# Neural-network predictions for materials that may not exist (not calculations)

ML-DFT-r2SCAN run on orthorhombic La7Ag3 (Imma) finished: unscreened plasma frequency = 2.11 eV
ML-DFT-r2SCAN run on monoclinic ScTa5C4 (C2/m) finished: bulk modulus B0 = 244 GPa